Surrogate-model predictions for real and hypothetical materials (not simulated directly)

Q: What does ML-HSE06+SOC give for In0.875Ga0.125As/Ge on InSb(001) (remark: this method failed a lab check)?
A: The conduction band discontinuity ΔEc (positive if higher in the second layer) is -0.15 eV.

Q: What does ML-HSE06+SOC give for the Ga0.125Al0.875As/Al0.5In0.5As interface, pseudomorphic on In0.375Al0.625As(001) (remark: this method failed a lab check)?
A: The conduction band discontinuity ΔEc (positive if higher in the second layer) is -0.12 eV.

Q: What does ML-HSE06+SOC give for the In0.6875Al0.1875Ga0.125P/Zn0.3125Mg0.6875S0.0625Se0.9375 interface, pseudomorphic on In0.4375Ga0.5625As(001) (remark: this method failed a lab check)?
A: The conduction band discontinuity ΔEc (positive if higher in the second layer) is 0.28 eV.

Q: What does ML-HSE06+SOC give for the GaSb0.8125P0.1875/Zn0.1875Mg0.8125S0.625Te0.375 interface, pseudomorphic on GaAs(001) (remark: this method failed a lab check)?
A: The conduction band discontinuity ΔEc (positive if higher in the second layer) is 0.17 eV.

Q: What does ML-HSE06+SOC give for the InSb0.125As0.875/Ga0.8125Al0.1875Sb interface, pseudomorphic on InAs(110) (remark: this method failed a lab check)?
A: The conduction band discontinuity ΔEc (positive if higher in the second layer) is 1.05 eV.

Task: estimate the ML-HSE06+SOC result for the Si0.71875Ge0.25Sn0.03125/Sn0.125Si0.875 interface, pseudomorphic on Si(001) (remark: this method failed a lab check).
Answer: conduction band discontinuity ΔEc (positive if higher in the second layer) -0.10 eV

Task: estimate the ML-HSE06+SOC result for the Al0.4375In0.5625As/Al0.8125Ga0.1875As0.375Sb0.625 interface, pseudomorphic on InP(001) (remark: this method failed a lab check).
Answer: conduction band discontinuity ΔEc (positive if higher in the second layer) 0.55 eV

Task: estimate the ML-HSE06+SOC result for the In0.125Al0.0625Ga0.8125As/AlP0.625As0.375 interface, pseudomorphic on InP(001) (remark: this method failed a lab check).
Answer: conduction band discontinuity ΔEc (positive if higher in the second layer) 0.17 eV

Task: estimate the ML-HSE06+SOC result for the AlP/Ga0.875Al0.125As interface, pseudomorphic on In0.4375Al0.5625P(001) (remark: this method failed a lab check).
Answer: conduction band discontinuity ΔEc (positive if higher in the second layer) 0.42 eV

Task: estimate the ML-HSE06+SOC result for the In0.625Al0.375As0.625Sb0.375/In0.1875Al0.8125As0.5Sb0.5 interface, pseudomorphic on ZnS0.25Te0.75(110) (remark: this method failed a lab check).
Answer: conduction band discontinuity ΔEc (positive if higher in the second layer) 0.37 eV

Q: What does ML-HSE06+SOC give for the In0.1875Al0.8125As0.375Sb0.625/Ga0.8125In0.1875Sb interface, pseudomorphic on GaAs(001) (remark: this method failed a lab check)?
A: The conduction band discontinuity ΔEc (positive if higher in the second layer) is 0.04 eV.

Q: What does ML-HSE06+SOC give for the Ge/Ga0.8125Al0.1875As interface, pseudomorphic on Si0.4375Ge0.5625(001) (remark: this method failed a lab check)?
A: The conduction band discontinuity ΔEc (positive if higher in the second layer) is 0.04 eV.